| Compound | Method | Remark | Valence band lineup (GaAs<sub>0.8125</sub>P<sub>0.1875</sub> measured from In<sub>0.5</sub>Ga<sub>0.5</sub>As<sub>0.9375</sub>P<sub>0.0625</sub>) [eV] |
|---|---|---|---|
| GaAs0.8125P0.1875/In0.5Ga0.5As0.9375P0.0625 on InP(001) | ML-HSE06 + spin-orbit coupling | this method failed a lab check | 0.15 |